Calculated results with some random noise added

## ordered crystalline IGZO, Co$_{\mathrm{i}}$ migration, 2+ charge state, unpaired electrons: 3
approximate DFT-HSE06 results
migration energy along [0 1 0]: 0.11 eV

## niobium metal (Nb), niobium-vacancy-assisted migration of niobium-site silver
approximate DFT-r2SCAN results
migration barrier in all three dimensions: 0.64 eV

## hexagonal boron nitride, He$_{\mathrm{i}}$ migration, neutral charge state
approximate DFT-HSE06 results
(0 0 1) in-plane migration barrier: 0.22 eV

## zircon-type ZrSiO$_{4}$, N$_{\mathrm{i}}$ migration, 3+ charge state
approximate DFT-r2SCAN results
migration barrier in all three dimensions: 2.19 eV

## gallium antimonide (GaSb), gallium-vacancy-assisted migration of gallium-site beryllium, 4- charge state
approximate DFT-r2SCAN results
remark: The guest and the vacancy have formal charges of one sign, so they may repel, and be kept together only by the definition
migration barrier in all three dimensions: 2.05 eV

## tetragonal STO, F$_{\mathrm{i}}$ migration, 1+ charge state
approximate DFT-r2SCAN results
remark: r2SCAN's barrier changed by +0.56 eV from the smaller supercell to the larger, so it may not be converged in the cell's size; At the highest saddle the closed shell isn't the lowest electronic state
migration barrier in all three dimensions: 2.29 eV

## nickel (Ni), O$_{\mathrm{i}}$ migration
approximate DFT-r2SCAN results
migration barrier in all three dimensions: 1.17 eV

## zinc telluride (ZnTe), Fe$_{\mathrm{i}}$ migration, neutral charge state, unpaired electrons: 2
approximate DFT-r2SCAN results
remark: The search reached its limit of time before it had tried every likely hop, so a lower path is likelier than usual; By HSE06's final energies the form with 4 unpaired electrons is 0.06 eV lower, but its own barrier failed a test
migration barrier in all three dimensions: 0.61 eV

## bulk 2H-tungsten diselenide, Fe$_{\mathrm{i}}$ migration, 1+ charge state, unpaired electrons: 3
approximate DFT-r2SCAN results
(0 0 1) in-plane migration barrier: 0.89 eV

## magnesia (MgO), Sn$_{\mathrm{i}}$ migration, 4+ charge state
approximate DFT-HSE06 results
migration barrier in all three dimensions: 3.09 eV

## bulk 2H-molybdenum disulphide, Zn$_{\mathrm{i}}$ migration, 2+ charge state
approximate DFT-HSE06 results
(0 0 1) in-plane migration barrier: 0.8 eV